Machine-learning estimates, not calculations

According to ML-predicted r2SCAN+rVV10, Ni(111)/Co-terminated FeSi-type CoSi(111) (remark: this method has passed no lab check, and failed one on pairs that react) has a work of interfacial separation per unit area of 4.12 J/m^2.
According to ML-predicted r2SCAN+rVV10, orthorhombic Ru$_4$Si$_3$(001) on rhombohedral InSe(0001) (remark: this method failed a lab check: work of separation) has an interface separation energy of 0.74 J/m^2.